Estimates for ideal, clean interfaces

## cubic ScAl₃ (110) on a tetragonal AgAlSe₂ (101) substrate
ML-estimated r2SCAN+rVV10 results
remark: this method failed a lab check: work of separation
separation work: 1.65 J m-2